Estimated by a model fitted to DFT

α-quartz silica, arsenic substituting for oxygen adjacent to a missing oxygen atom; ML-HSE06 (remark: shallow levels aren't counted); (2+/1+) level relative to the valence band maximum 1.35 eV
β-Si3N4 [P63/m], P on Si's site next to Y on Si's site; ML-estimated HSE06 (remark: shallow levels aren't counted); (1+/0) level relative to the valence band maximum 0.42 eV
2H-WS2 [P63/mmc], O on S's site next to Ti on W's site; ML-estimated HSE06 (remark: shallow levels aren't counted); acceptor ionization energy (0/1−) 0.2 eV
wurtzite gallium nitride [P63mc], germanium substituting for gallium adjacent to manganese substituting for gallium; ML-HSE06 (remark: shallow levels aren't counted); (2+/1+) level relative to the valence band maximum 0.41 eV
wurtzite ZnO [P63mc], Br on O's site next to Ti on Zn's site; surrogate HSE06 (remark: shallow levels aren't counted); (2+/1+) level relative to the valence band maximum 2.4 eV
rock salt magnesium oxide, silver substituting for magnesium adjacent to gallium substituting for magnesium; estimated HSE06 (remark: shallow levels aren't counted); (1+/0) level relative to the valence band maximum 1.91 eV
beta-gallium oxide [C2/m], calcium substituting for gallium adjacent to the manganese interstitial; ML-estimated HSE06 (remark: shallow levels aren't counted); (2+/1+) level relative to the valence band maximum 1.85 eV
2H-aluminum nitride, niobium substituting for aluminum adjacent to the lithium interstitial; ML-predicted HSE06 (remark: shallow levels aren't counted); acceptor ionization energy (0/1−) 4.78 eV